However they are worded, all statements below give machine-learned estimates of the named method's results, not calculations or measurements. Some random noise has been added.

Note on an overlayer of Ir(111) on ZnO(10-10) (wurtzite structure) with an amount of Cr equivalent to 0.75 ML at the buried interface (remark: not checked against measurements): relaxed separation work with estimated r2SCAN is about 2.42 J/m².
If you need the relaxed work of separation (impurity left on the energetically preferred surface) for the Ta(110)-on-ZrO2(101) (tetragonal zirconia structure) interface carrying S at 11.7 atoms per nm² (remark: not checked against measurements), estimated r2SCAN gives about 0.0 J/m².
At the estimated r2SCAN+rVV10 level, the work of separation (relaxed, with the impurity staying on whichever surface gives the lower energy) for a film of In(101) on ZrO2(210) (polar orthorhombic hafnia structure) with 2.6e14 S atoms per square centimetre at the interface (remark: this method failed a lab check: a work of adhesion's change between two substrates) is about 1.1 J/m2.
The table lists the estimated r2SCAN relaxed separation work for an interface holding C at a dose of 1.2e15 cm^-2 between W(110) and LaScO3(100) (orthorhombic perovskite structure) (remark: not checked against measurements) as about 0.7 J/m2.
Q: What is the estimated r2SCAN interfacial work of separation for Zr-ended aluminium diboride-type ZrB2(0001) covered first with 4.4e14 N atoms per square centimetre and then with Al3Sc(111) (remark: not checked against measurements)? A: 2.9 J/m2.
The estimated r2SCAN value of the relaxed work of separation (cost per unit area of detaching the film, with the impurity on the more favourable face) for Mo(110)/B-ended TiB2(0001) (aluminium diboride structure) with 3/4 ML of Cl between film and substrate (remark: not checked against measurements) is 0.5 J/m2.
Question: For an interface holding 3/4 ML of S between Sr(111) and N-ended ε-Fe2N-type Ta2N(-12-11) (remark: this method has passed no lab check, and failed one on pairs that react), what is the interfacial work of separation (both surfaces relaxed, impurity retained by the one that binds it more strongly) in estimated r2SCAN+rVV10? Answer: 1.30 J/m2.
[estimated r2SCAN] The work of separation (relaxed, with the impurity staying on whichever surface gives the lower energy) for NiAl(110)/Y-ended YB2(0001) (aluminium diboride structure) with a sheet density of 1.3e15 S atoms per cm² between film and substrate (remark: not checked against measurements) is 1.0 J/m2.
For reference, the estimated r2SCAN interfacial work of separation (both surfaces relaxed, impurity retained by the one that binds it more strongly) for an interface holding 5.7 O atoms per square nanometre between In(101) and La-ended X1 oxyorthosilicate-type La2SiO5(010) (remark: not checked against measurements) is about 0.95 J/m2.
For reference, the estimated r2SCAN interfacial work of separation for a film of Ti(0001) on orthorhombic perovskite-type LaScO3(010) with 1.2e15 Mg atoms per square centimetre at the interface (remark: not checked against measurements) is about 1.54 J/m².
At the estimated r2SCAN+rVV10 level, the relaxed separation work (lower of the values for leaving the impurity on the film or on the substrate) for Ag(111) in contact with Mn5Si3-type Ti5Si3(10-10) across an interface containing Cl at an areal density of 9.9 nm^-2 (remark: this method has passed no lab check, and failed one on pairs that react) is 1.0 J/m².
